Machine-learning estimates, not calculations

* α-Al2O3 [R-3c], complex of a Cd_Al substitution and W at an Al site: ML-estimated HSE06 association energy for Cd_Al(-1) + W_Al(+2) → Cd_Al–W_Al(+1) 1 eV
* β-Si3N4, single C atom replacing N in the first coordination shell of one Nb atom in place of a host Si atom: estimated HSE06 energy lowering upon pairing, C_N(-1) + Nb_Si(+1) → C_N–Nb_Si(0) 1.23 eV
* bixbyite In2O3, Cl on O's site next to Ge on In's site: ML-HSE06 stabilization energy of the pair in Cl_O(+1) + Ge_In(+1) → Cl_O–Ge_In(+2) -0.34 eV
* wurtzite GaN, extra Co atom between lattice sites as a nearest neighbour of the C_Ga substitutional defect: ML-estimated HSE06 binding energy at E_F = the valence band's top 0.11 eV